However they are worded, all statements below give machine-learned estimates of the named method's results, not calculations or measurements. Some random noise has been added.

If you need the impurity-modified work of separation for the interface between CoAl(110) and FeB-type ZrSi(111) containing H at 0.33 monolayer coverage (remark: not checked against measurements), surrogate r2SCAN gives 2.4 J/m².
For the work of separation (relaxed separated slabs minus the joined interface, per unit area, with the impurity on its preferred side) for Ru(0001) on Zr-ended ZrB2(0001) (aluminium diboride structure) with C impurities at 1.0e15 cm⁻² trapped beneath the film (remark: this method has passed no lab check, and failed one on pairs that react), the surrogate r2SCAN+rVV10 value is 5.9 J/m2.
In this work, the separation energy per unit area (after relaxation, impurity kept on the side that minimizes the energy) for the Rh(111)/MgO(110) (rock salt structure) stack with Si at 4.8 atoms per nm² between the layers (remark: not checked against measurements) at the surrogate r2SCAN level is about 2.4 J/m².
Estimated work of separation (relaxed, with the impurity staying on whichever surface gives the lower energy) for RuAl(110) on Mg-ended KMgF3(001) (cubic perovskite structure) with an amount of S equivalent to 3/4 ML where the two meet (remark: not checked against measurements) (surrogate r2SCAN): 0.0 J/m².
What does surrogate r2SCAN+rVV10 give for the relaxed film-substrate work of separation of W(110) deposited over 5.0 atoms of O per square nanometre on Si-ended CoSi(111) (FeSi structure) (remark: this method has passed no lab check, and failed one on pairs that react)? 2.7 J/m2.
For the interfacial work of separation of an interface holding Ti at 0.54 monolayer coverage between Au(111) and SiC(110) (zinc blende structure) (remark: not checked against measurements), surrogate r2SCAN yields 2.93 J/m2.
Surrogate r2SCAN | CoSi(001) (FeSi structure) covered first with 3.1 Cl atoms per square nanometre and then with Rh(111) (remark: not checked against measurements) | relaxed separation work (lower of the values for leaving the impurity on the film or on the substrate) | 1.04 J/m²
Based on surrogate r2SCAN+rVV10, the relaxed work of separation (impurity left on the energetically preferred surface) for NiAl(110) bonded to TiO2-ended cubic perovskite-type SrTiO3(001) with 5.5 C atoms per square nanometre in between (remark: this method failed a lab check: a work of adhesion's change between two substrates) is estimated at 1.5 J/m².
As for the Re(0001)/YVO4(100) (zircon structure) interface after the addition of B at a dose of 7.9e14 cm^-2 (remark: not checked against measurements), the separation energy per unit area (after relaxation, impurity kept on the side that minimizes the energy) with surrogate r2SCAN comes out at 0.49 J/m2.
For Ba(110) in contact with TiC(110) (rock salt structure) across an interface containing a sheet density of 9.5e14 N atoms per cm² (remark: not checked against measurements), the work of separation (relaxed separated slabs minus the joined interface, per unit area, with the impurity on its preferred side) at the surrogate r2SCAN level of theory is 2.3 J/m².
Estimated relaxed work of separation for the Ta(110)/HfO2(001) (tetragonal zirconia structure) stack with C at a dose of 9.2e14 cm^-2 between the layers (remark: not checked against measurements) (surrogate r2SCAN): about 1.0 J/m².
Density functional theory with surrogate r2SCAN+rVV10 puts the impurity-modified work of separation for Sn(100) bonded to TaN(10-11) (ε-TaN structure) with 5.4 Al atoms per square nanometre in between (remark: this method has passed no lab check, and failed one on pairs that react) at about 1.78 J/m2.
For Pt(111) on corundum-type Al2O3(11-20) with Cr at a coverage of 1/3 ML between them (remark: this method failed a lab check: a work of adhesion's change between two substrates), surrogate r2SCAN+rVV10 gives the interfacial work of separation as about 1.48 J/m2.
For Rh(111) bonded to TiO2(101) (rutile structure) with an amount of N equivalent to 1/3 ML in between (remark: this method failed a lab check: a work of adhesion's change between two substrates), the impurity-modified work of separation expected from surrogate r2SCAN+rVV10 is 1.15 J/m2.
Next is In(101) on C49-type ZrSi2(001) with 2.7e14 C atoms per square centimetre between them (remark: this method has passed no lab check, and failed one on pairs that react), where surrogate r2SCAN+rVV10 puts the relaxed separation work (lower of the values for leaving the impurity on the film or on the substrate) at 1.3 J/m².
The relaxed separation work (lower of the values for leaving the impurity on the film or on the substrate) for the NiAl(110)/CrB-type VB(101) boundary decorated with F impurities at 1.3e15 cm⁻² (remark: not checked against measurements), according to surrogate r2SCAN, is 0.71 J/m².
